Estimated by a model fitted to DFT

ML-estimated r2SCAN+rVV10 gives orthorhombic GeS(100) with an orthorhombic GeSe(100) overlayer an interface separation energy of 0.5 J/m^2.
ML-estimated r2SCAN+rVV10 predicts that orthorhombic ScAlO3(001) with a cubic Na2Te(110) overlayer has an interface separation energy of 0.9 J/m^2.
ML-estimated r2SCAN+rVV10 gives cubic NbC(100) with a hexagonal Ru(10-11) overlayer an interface separation energy of 3.8 J/m^2.
ML-estimated r2SCAN+rVV10 gives tetragonal Hf5Te4(100) with a TaN(10-10) [P-62m] overlayer an interface separation energy of 1.8 J/m^2.
ML-estimated r2SCAN+rVV10 predicts that Ti(0001) deposited on KBr(110) (remark: this method failed a lab check: a work of adhesion's change between two substrates) has a work of interfacial separation per unit area of 0.7 J/m^2.
ML-estimated r2SCAN+rVV10 gives cubic Pt(110) with a cubic ScPd3(100) overlayer an interface separation energy of 4.5 J/m^2.
ML-estimated r2SCAN+rVV10 predicts that cubic Ge(110) with a cubic Pr2O3(110) overlayer has an interface separation energy of 1.5 J/m^2.
ML-estimated r2SCAN+rVV10 gives tetragonal MnF2(100) with a monoclinic ScNbO4(010) overlayer an interface separation energy of 0.9 J/m^2.
ML-estimated r2SCAN+rVV10 predicts that In(101) on CaZrO3(001) (orthorhombic perovskite structure) (remark: this method failed a lab check: a work of adhesion's change between two substrates) has a work of interfacial separation per unit area of 0.7 J/m^2.
ML-estimated r2SCAN+rVV10 gives Ir(001) on CeO2(110) (fluorite structure) (remark: this method failed a lab check: a work of adhesion's change between two substrates) a work of interfacial separation per unit area of 2.1 J/m^2.
ML-estimated r2SCAN+rVV10 gives tetragonal CuAu(001) with a cubic Co2FeAl(110) overlayer an interface separation energy of 3.7 J/m^2.
ML-estimated r2SCAN+rVV10 predicts that Hf(0001) on PtCoO2(11−20) (delafossite structure) (remark: this method has passed no lab check, and failed one on pairs that react) has a work of interfacial separation per unit area of 4.8 J/m^2.
ML-estimated r2SCAN+rVV10 gives tetragonal CuInTe2(110) with a cubic PtAl(110) overlayer (remark: this method failed a lab check: work of separation) an interface separation energy of 1.5 J/m^2.
ML-estimated r2SCAN+rVV10 gives Rh(001) deposited on Li-terminated LiAlO2(101) (remark: this method failed a lab check: a work of adhesion's change between two substrates) a work of interfacial separation per unit area of 1 J/m^2.
ML-estimated r2SCAN+rVV10 predicts that cubic CdSe(110) with an orthorhombic Mg2PN3(100) overlayer has an interface separation energy of 0.6 J/m^2.
ML-estimated r2SCAN+rVV10 gives hexagonal NbGe2(0001) with a hexagonal Hf(10-11) overlayer an interface separation energy of 3.9 J/m^2.